# Output of a DFT surrogate for known or invented materials (not simulated directly)

WO$_2$F$_2$ homobilayer by ML-r2SCAN+rVV10 (remark: this method failed a lab check) → separation energy per unit area 0.35 J/m2
bilayer SrBi2S4 by ML-r2SCAN+rVV10 (remark: this method failed a lab check) → separation energy per unit area 0.31 J/m2